Task: estimate the ML-DFT-r2SCAN result for Fe4Cu3Rh2O12 (space group P312).
Answer: α<sub>V</sub>/3 at 300 K 6.3 10⁻⁶/K

Task: estimate the ML-r2SCAN, quasi-harmonic to first order result for Ca<sub>3</sub>B<sub>4</sub>N (space group #166).
Answer: average linear CTE at 300 K (r2SCAN) 10.5 10⁻⁶/K

Q: What does ML-r2SCAN+rVV10 give for BeAs2 (space group P21/c)?
A: The α<sub>V</sub>/3 at 300 K is 6.1 10⁻⁶/K.

Task: estimate the ML-DFT-r2SCAN result for Dy<sub>2</sub>PbTe (space group #225).
Answer: α<sub>V</sub>/3 at 300 K 12.0 10⁻⁶/K

Q: What does ML-r2SCAN+rVV10 give for Ga<sub>2</sub>SeS (space group #12)?
A: The α<sub>V</sub>/3 at 300 K is 10.6 10⁻⁶/K.

Q: What does ML-r2SCAN, quasi-harmonic to first order give for Sr3Al10TiO20 (space group C2/m)?
A: The average linear CTE at 300 K (r2SCAN) is 5.3 10⁻⁶/K.

Q: What does ML-DFT-r2SCAN give for RaSr<sub>2</sub>LiY<sub>2</sub>BiO<sub>9</sub> (space group #7)?
A: The α<sub>V</sub>/3 at 300 K is 11.1 10⁻⁶/K.

Q: What does ML-DFT-r2SCAN give for ZrCo3Rh4 (space group I4/mmm)?
A: The α<sub>V</sub>/3 at 300 K is 10.4 10⁻⁶/K.

Task: estimate the ML-r2SCAN, quasi-harmonic to first order result for SrCa<sub>2</sub>LaMnZnCu<sub>2</sub> (space group #35).
Answer: average linear CTE at 300 K (r2SCAN) 17.4 10⁻⁶/K

Q: What does ML-DFT-r2SCAN give for ThTiAl<sub>2</sub>Si<sub>2</sub> (space group #166)?
A: The α<sub>V</sub>/3 at 300 K is 9.6 10⁻⁶/K.

Task: estimate the ML-r2SCAN, quasi-harmonic to first order result for AuPdTe (space group Pnma).
Answer: average linear CTE at 300 K (r2SCAN) 16.5 10⁻⁶/K

Q: What does ML-DFT-r2SCAN give for HgCuP (space group #62)?
A: The α<sub>V</sub>/3 at 300 K is 18.9 10⁻⁶/K.

Task: estimate the ML-r2SCAN, quasi-harmonic to first order result for MnFeAs (space group Pnma).
Answer: average linear CTE at 300 K (r2SCAN) 15.5 10⁻⁶/K

Q: What does ML-r2SCAN, quasi-harmonic to first order give for MnV2O6 (space group P21/c)?
A: The average linear CTE at 300 K (r2SCAN) is 9.8 10⁻⁶/K.

Q: What does ML-DFT-r2SCAN give for Sr<sub>4</sub>Tc<sub>5</sub>O<sub>15</sub> (space group #166)?
A: The α<sub>V</sub>/3 at 300 K is 7.4 10⁻⁶/K.

Q: What does ML-r2SCAN, quasi-harmonic to first order give for HoScZn (space group #62)?
A: The average linear CTE at 300 K (r2SCAN) is 11.2 10⁻⁶/K.